ML-DFT-r2SCAN gives the (110) surface of MgPd (space group Pm-3m) a vacuum work function of 4.15 eV.
ML-DFT-PBEsol predicts that N5 V6(0 2 1) surface (space group C2/m) has a vacuum work function of 3.61 eV.
ML-DFT-r2SCAN predicts that Ga3 Li1 Pd4(1 1 4) surface (space group I4/mmm) has a vacuum work function of 4.48 eV.
ML-r2SCAN+rVV10 predicts that the (103) surface of Ga3V2 (space group I4/mmm) has a vacuum work function of 4.35 eV.
ML-DFT-r2SCAN gives the (112) surface of SrPd4In8 (space group I4/mmm) a vacuum work function of 3.87 eV.
ML-DFT-PBEsol gives N3 Te2 Y4(2 0 1) surface (space group C2/m) a vacuum work function of 4.22 eV.
ML-DFT-r2SCAN predicts that Be1 Dy1 Ru1 Si1(1 0 -1) surface (space group P21/m) has a vacuum work function of 3.18 eV.
ML-DFT-r2SCAN gives Hg1 La1 Sb2(10-14) surface (space group R-3m) a vacuum work function of 4.10 eV.